These calculated values have been blurred a little, so none is exact

Calculations on Ti on Hf's site next to interstitial O in HfO2 (space group Pca21) with approximate HSE06 yield a transition level below conduction band (-3/-4) of 0.57 eV.
Calculations on Cl on O's site next to F on O's site in α-Al2O3 (space group R-3c) with approximate HSE06 yield a binding energy (positive if they attract) (Cl_O(+1) + F_O(+1) → Cl_O–F_O(+2)) of 0.44 eV.